Machine-learning estimates, not calculations

the orthorhombic BiVO4(010)/orthorhombic GeAsSe(001) interface was studied in surrogate r2SCAN+rVV10, where its work of separation per unit area equals 0.35 J m⁻². I41md TaP(001) on I4/m Ti4O5(100) was studied in surrogate r2SCAN+rVV10, where its work of separation per unit area equals 3.53 J m⁻². Within surrogate r2SCAN+rVV10, the tetragonal Mn2Au(001)/cubic ScSb(100) interface is found to have a work of separation per unit area of 1.83 J m⁻². Within surrogate r2SCAN+rVV10, the M'-GdTaO4(001)/antiperovskite Sr3BiN(100) interface is found to have a work of separation per unit area of 1.41 J m⁻². Within surrogate r2SCAN+rVV10, the hexagonal Ti(0001)/C15 NdMg2(111) interface is found to have a work of separation per unit area of 2.67 J m⁻². Within surrogate r2SCAN+rVV10, the tetragonal FeNi(101)/pyrite-type PdAs2(110) interface is found to have a work of separation per unit area of 2.47 J m⁻². the Mn5Si3-type Y5Si3(0001)/hexagonal Ta3AlC2(0001) interface was studied in surrogate r2SCAN+rVV10, where its work of separation per unit area equals 3.81 J m⁻². the rhombohedral RbLaO2(0001)/chalcopyrite CuInTe2(001) interface was studied in surrogate r2SCAN+rVV10, where its work of separation per unit area equals 0.45 J m⁻². Pm-3m TiRe(110) on Fm-3m YH2(111) was studied in surrogate r2SCAN+rVV10, where its work of separation per unit area equals 2.81 J m⁻². the orthorhombic SrZnO2(100)/orthorhombic Bi2O2S(110) interface was studied in surrogate r2SCAN+rVV10, where its work of separation per unit area equals 0.66 J m⁻². Within surrogate r2SCAN+rVV10, the cubic CsPbCl3(100)/orthorhombic Bi2GeO5(100) interface is found to have a work of separation per unit area of 0.59 J m⁻². the orthorhombic W2C(010)/cubic HfW2(110) interface was studied in surrogate r2SCAN+rVV10, where its work of separation per unit area equals 5.76 J m⁻². Within surrogate r2SCAN+rVV10, the hexagonal HfB2(10-11)/γ′-Cu3Al(100) interface is found to have a work of separation per unit area of 3.25 J m⁻². the BiOCl(001) (matlockite structure)/Zn(0001) interface was studied in surrogate r2SCAN+rVV10 (remark: this method failed a lab check: a work of adhesion's change between two substrates), where its interface separation energy equals 0.27 J m⁻². the C49 ZrSi2(021)/orthorhombic BaBr2(100) interface was studied in surrogate r2SCAN+rVV10 (remark: this method failed a lab check: work of separation), where its work of separation per unit area equals 0.35 J m⁻². Pm-3m HoRh(100) on Pm-3m MgPd(110) was studied in surrogate r2SCAN+rVV10, where its work of separation per unit area equals 2.96 J m⁻². Within surrogate r2SCAN+rVV10, the orthorhombic NiSi(111)/cubic Si(111) interface (remark: this method failed a lab check: work of separation) is found to have a work of separation per unit area of 3.06 J m⁻². the MoO3(100) (molybdite structure)/CuZn(110) interface was studied in surrogate r2SCAN+rVV10 (remark: this method failed a lab check: a work of adhesion's change between two substrates), where its interface separation energy equals 0.83 J m⁻². the cubic Nb3Pt(111)/orthorhombic Zr2Se(010) interface was studied in surrogate r2SCAN+rVV10, where its work of separation per unit area equals 3.26 J m⁻². Within surrogate r2SCAN+rVV10, the tetragonal Mn3Ga(001)/orthorhombic CrB(010) interface is found to have a work of separation per unit area of 4.62 J m⁻². Within surrogate r2SCAN+rVV10, Fd-3m LaPt2(110) on Fd-3m LuIr2(110) is found to have a work of separation per unit area of 4.25 J m⁻². Within surrogate r2SCAN+rVV10, Pnma PdGe(011) on P63/mmc Nb2AlC(0001) is found to have a work of separation per unit area of 3.62 J m⁻². Within surrogate r2SCAN+rVV10, Im-3m Cr(100) on P-3m1 Ac2O3(01-11) (remark: this method failed a lab check: work of separation) is found to have a work of separation per unit area of 1.01 J m⁻². P-6m2 MoP(0001) on Pnma NiGe(011) was studied in surrogate r2SCAN+rVV10, where its work of separation per unit area equals 4.17 J m⁻².